Estimates, from a fitted model

Columns: ML-estimated forbidden gap [electron volts]; ML-estimated enthalpy of formation from the elements [eV/atom]
Cu1.6Bi0.4O, 1.33 -0.62
Na4Tm3FeAsS10, 1.74 -1.5
Lu(GaS2)3, 2.95 -1.3
K2LiH6C0.04N2.96, 3.48 -0.40
Bi1.31Sb0.69Te2S, 0.30 -0.20
Fe0.658Cr0.282O, 1.84 -1.8
K2Na2Ag3SbO6, 2.38 -1.3
TiTlO2, 1.78 -2.3
La3ZnGaS7, 2.96 -1.9
MgSi0.98Sn0.02P2 [I-42d, no. 122], 2.22 -0.54
Ca5K3VC6N14, 3.05 -0.76
Pr(DyS2)3, 2.29 -2.4
BaTbCuSe3, 1.94 -1.8
Ag8SiSe0.36Te5.64, 0.77 -0.16
Ga1.98Si0.02Ru, 0.37 -0.43
GeSe0.94S0.06, 1.21 -0.28